Estimates for ideal, clean interfaces

compound & theory & remark & work of separation W_sep [J/m^2] \\
\hline
Au(111) (Fm-3m)/PdGa(100) (P2_13) interface & ML-r²SCAN+rVV10 & - & 2.2 \\
W2B(211) (I4/mcm)/Bi2GeO5(110) (Cmc2_1) interface & ML-r²SCAN+rVV10 & this method failed a lab check: work of separation & 2.1 \\